# Neural-network predictions (not first-principles results)

Calculations on AlNOF₄ [Pc] with ML-r2SCAN0 yield an electronic contribution to the dielectric constant of 2.1.
Calculations on Na₃BiO₃ [I-43m] with ML-r2SCAN yield an electronic contribution to the dielectric constant of 3.3.
Calculations on ScGaO₃ [P4bm] with ML-r2SCANh yield an electronic contribution to the dielectric constant of 3.9.
With ML-HSE06, we obtain for BaCdSiTe₄ [P4/nbm] an electronic contribution to the dielectric constant of 6.7.
Calculations on Sc₂Ge₂O₇ [C2/m] with ML-r2SCAN and r2SCAN+rVV10 yield an electronic contribution to the dielectric constant of 3.6.
With ML-HSE06, we obtain for PdMgCoF₆ [C2/c] an electronic contribution to the dielectric constant of 2.4.
With ML-r2SCAN, we obtain for Al₁₇PN₁₈ [P3m1] a r2SCAN-calculated ε_inf of 4.4.
Calculations on C₁₂H₁₄O₆ [C2] with ML-r2SCAN yield an electronic contribution to the dielectric constant of 2.7.
With ML-r2SCAN and r2SCAN+rVV10, we obtain for EuGa₂Se₄ [Cccm] an electronic contribution to the dielectric constant of 6.5.
With ML-HSE06, we obtain for NiMn₂F₆ [C2/c] an electronic contribution to the dielectric constant of 2.4.
Calculations on Mg₂Ag₂Pb₄W₃O₁₆ [P2₁/c] with ML-HSE06 yield an electronic contribution to the dielectric constant of 5.0.
Calculations on Zn2In3CrO8 [R-3m] with ML-HSE06, on the structure from r2SCAN+U yield an electronic contribution to the dielectric constant of 4.0.
Calculations on Ba₂PbGeO₆ [Cc] with ML-HSE06 yield an electronic contribution to the dielectric constant of 4.2.
Calculations on Rh₂GeS₅ [C2/c] with ML-HSE06 yield an electronic contribution to the dielectric constant of 12.
Calculations on LiGdP2S6 [P-1] with ML-r2SCAN yield a r2SCAN-calculated ε_inf of 5.4.
With ML-r2SCAN, we obtain for Li₂Ca₆Mg₃PtS₁₂ [P31c] a r2SCAN-calculated ε_inf of 5.2.
Calculations on BaSeS₂ [C2/c] with ML-HSE06 yield an electronic contribution to the dielectric constant of 5.3.
Calculations on Sr₃CaSn₂₄Te₅₂ [P-1] with ML-r2SCANh yield an electronic contribution to the dielectric constant of 12.
With ML-HSE06, we obtain for Ba₂EuNbO₆ [R-3] an electronic contribution to the dielectric constant of 4.2.
With ML-HSE06, we obtain for YBi₂O₄F [P4/mmm] an electronic contribution to the dielectric constant of 4.7.
With ML-HSE06, we obtain for InCuF₆ [Fm-3m] an electronic contribution to the dielectric constant of 2.7.
With ML-HSE06, we obtain for Na₂U₂TiO₈F₂ [I4₁/amd] an electronic contribution to the dielectric constant of 3.2.
Calculations on Mg3ZnSO7 [P21] with ML-HSE06 yield an electronic contribution to the dielectric constant of 2.8.
Calculations on SrTl₂S₂ [I4₁/amd] with ML-HSE06 yield an electronic contribution to the dielectric constant of 6.7.